Estimated by a model fitted to DFT

## Cmc2₁ Si₂N₂O (110) on a Pnma Ca₂Ge (001) substrate
ML-r²SCAN+rVV10 results
work of separation: 2.01 J/m²

## Cmcm TaB (010) on a P4₂/mnm MgF₂ (110) substrate
ML-r²SCAN+rVV10 results
remark: this method failed a lab check: work of separation
work of separation: 1.36 J/m²

## Cu (111) deposited on PtSi (111) (MnP type)
ML-r²SCAN+rVV10 results
remark: this method has passed no lab check, and failed one on pairs that react
work of separation: 2.74 J/m²

## Fm3̄m Rh (100) on a P3̄m1 Co₂AlSi₂ (0001) substrate
ML-r²SCAN+rVV10 results
work of separation: 4.85 J/m²

## R3m BaTiO₃ (112̄0) on an I4̄2d CuGaSe₂ (101) substrate
ML-r²SCAN+rVV10 results
work of separation: 0.71 J/m²

## Cmcm NiB (111) on a C2/m Ni₃Sn₄ (100) substrate
ML-r²SCAN+rVV10 results
work of separation: 2.71 J/m²

## Fm3̄m Cu (111) on an I4₁/a SrAu₂O₄ (110) substrate
ML-r²SCAN+rVV10 results
remark: this method failed a lab check: work of separation
work of separation: 2.57 J/m²

## Fm3̄m NbN (100) on a R3̄c TeO₃ (101̄1) substrate
ML-r²SCAN+rVV10 results
remark: this method failed a lab check: work of separation
work of separation: 4.9 J/m²

## P2₁3 PtAl (100) on a Pm3̄m SrTiO₃ (100) substrate
ML-r²SCAN+rVV10 results
remark: this method failed a lab check: work of separation
work of separation: 1.31 J/m²

## Pnma HfSi (210) on an I4/mcm Hf₂Si (101) substrate
ML-r²SCAN+rVV10 results
work of separation: 2.97 J/m²

## Al (001) deposited on Pd-terminated PdCoO₂ (0001) (delafossite type)
ML-r²SCAN+rVV10 results
remark: this method has passed no lab check, and failed one on pairs that react
work of separation: 5.42 J/m²

## Pm3̄m ScRh₃ (100) on a Cmcm Pd₃Te₂ (010) substrate
ML-r²SCAN+rVV10 results
work of separation: 3.32 J/m²

## P42/mnm MoO2(100) on Fm-3m Ar(110)
ML-r²SCAN+rVV10 results
remark: this method failed a lab check: work of separation
work of separation: 0.17 J/m²

## Cmcm ZrSi₂ (010) on a Pmc2₁ ScAlN₂ (010) [wurtzite (10-10)] substrate
ML-r²SCAN+rVV10 results
remark: this method failed a lab check: work of separation
work of separation: 2.29 J/m²

## C2/m Sr2Ru3O10(100) on P6/mmm HfB2(0001)
ML-r²SCAN+rVV10 results
work of separation: 5.67 J/m²

## Pnma Ru₂Si (001) on an I4/mcm Nb₅Si₃ (100) substrate
ML-r²SCAN+rVV10 results
work of separation: 4.22 J/m²

## P63/mmc BN(0001) on Pbam Ca2SnO4(010)
ML-r²SCAN+rVV10 results
work of separation: 0.67 J/m²

## P-6m2 ZrTe(10-10) on I41/amd Sn(101)
ML-r²SCAN+rVV10 results
work of separation: 0.53 J/m²

## Al (111) deposited on YF₃ (111) (β-YF3 type)
ML-r²SCAN+rVV10 results
remark: this method failed a lab check: a work of adhesion's change between two substrates
work of separation: 0.55 J/m²

## Cmcm TiSi₂ (021) on a R3̄m RbTmS₂ (0001) substrate
ML-r²SCAN+rVV10 results
remark: this method failed a lab check: work of separation
work of separation: 0.34 J/m²

## R-3 Mo3Te4(10-11) on P42/mnm MgH2(110)
ML-r²SCAN+rVV10 results
remark: this method failed a lab check: work of separation
work of separation: 0.62 J/m²

## Pm3̄m NbIr₃ (110) on a Fm3̄m Co₂MnSi (110) substrate
ML-r²SCAN+rVV10 results
work of separation: 5.17 J/m²

## Pm3̄m SrTl (110) on a R3̄m SrZrN₂ (101̄4) substrate
ML-r²SCAN+rVV10 results
remark: this method failed a lab check: work of separation
work of separation: 0.86 J/m²

## P6/mmm ScB₂ (0001) on a Pmn2₁ Cu₂CdSiSe₄ (110) substrate
ML-r²SCAN+rVV10 results
remark: this method failed a lab check: work of separation
work of separation: 2.11 J/m²